Calculated results with some random noise added

crystal; space group; system; method; remark; result
wurtzite AlN; -; Si_Al-V_N; approximate DFT-HSE06; -; Eb (Si_Al⁺¹ + V_N⁰ → (Si_Al–V_N)⁺¹, energy cost of separating the pair) -0.02 eV
A-type La2O3; -; Al_La-Hf_La; approximate DFT-HSE06; the host may rearrange around Al_La–Hf_La(+2); Eb (Fermi level at the host's own trapped hole's level, energy cost of separating the pair) -0.15 eV
alpha-quartz SiO2; P3221; C on Si's site next to Mg on Si's site; approximate DFT-HSE06; C_Si–Mg_Si can rearrange into a lower defect; Eb (C_Si⁰ + Mg_Si⁻² → (C_Si–Mg_Si)⁻², energy cost of separating the pair) 0.76 eV
BN; F-43m; Mg on B's site next to Si on B's site; approximate DFT-HSE06; -; Eb (Mg_B⁻¹ + Si_B⁺¹ → (Mg_B–Si_B)⁰, energy cost of separating the pair) 1.41 eV
monoclinic HfO2; P21/c; F on O's site next to a vacancy of O; approximate DFT-HSE06; -; Eb (F_O⁺¹ + V_O⁻¹ → (F_O–V_O)⁰, energy cost of separating the pair) 0.14 eV
monoclinic ZrO2; P21/c; interstitial F next to interstitial H; approximate DFT-HSE06; "F_i–H_i can rearrange into a lower defect; F_i can rearrange into a lower defect"; Eb (Fermi energy at the conduction band edge, energy cost of separating the pair) -0.19 eV
cubic diamond (C); -; B_C-Be_C; approximate DFT-HSE06; -; Eb (B_C⁻¹ + Be_C⁻¹ → (B_C–Be_C)⁻², energy cost of separating the pair) -1.02 eV
HfZrO4; Pc; Sr on Hf's site next to W on Hf's site, an ordered alloy; approximate DFT-HSE06; the host may rearrange around Sr_Hf–W_Hf(+2); Eb (Sr_Hf⁰ + W_Hf⁺² → (Sr_Hf–W_Hf)⁺², energy cost of separating the pair) 0.1 eV
diamond cubic Si; -; Sn_Si-Cl_i; approximate DFT-HSE06; -; Eb (Sn_Si⁰ + Cl_i⁰ → (Sn_Si–Cl_i)⁰, energy cost of separating the pair) 0.17 eV
theta-Al2O3; C2/m; Mg_Al-N_O; approximate DFT-HSE06; "Mg_Al–N_O(+3) has rearranged away from the named sites; the host may rearrange around Mg_Al–N_O(+3)"; Eb (Mg_Al⁰ + N_O⁺³ → (Mg_Al–N_O)⁺³, energy cost of separating the pair) 1.25 eV
beta-Si3N4; P6_3/m; C_Si-Hf_Si; approximate DFT-HSE06; "some electrons of C_Si–Hf_Si(-4) may be the host's own; C_Si–Hf_Si(-4) may not be converged; some electrons of Hf_Si(-2) may be the host's own"; Eb (C_Si⁻² + Hf_Si⁻² → (C_Si–Hf_Si)⁻⁴, energy cost of separating the pair) 1.51 eV
beta-Ga2O3; C2/m; Ca on Ga's site next to Fe on Ga's site; approximate DFT-HSE06; -; Eb (Ca_Ga⁰ + Fe_Ga⁰ → (Ca_Ga–Fe_Ga)⁰, energy cost of separating the pair) 0.58 eV